# Predictions of a model fitted to DFT (not first-principles results)

Task: estimate the ML-DFT (r2SCAN) result for the (010) facet of RbErS2O8 (P21/c, no. 14).
Answer: height of occupied surface states above the valence-band maximum (VBM) 0.281 eV

Q: What does ML-r²SCAN+rVV10 give for the lanthanum gadolinium ruthenium bromide La7Gd7Ru2Br24 (C2/m, no. 12)?
A: The formation energy with SOC is -1.93 eV atom⁻¹.